formula & functional & γ_int [J m⁻²] \\
\hline
Ti3Rh5 contact on Si(110), with La segregated at the interface & ML-DFT-r2SCAN & -0.41 \\
ZrBi contact on InAs(100) & ML-DFT-r2SCAN & -0.01 \\